Approximate values from a learned model for possibly hypothetical materials (not simulated directly)

When orthorhombic Fe2MnNa2Si5 (Ibam) is calculated with ML-DFT (r2SCAN), the elastic modulus is 124 GPa.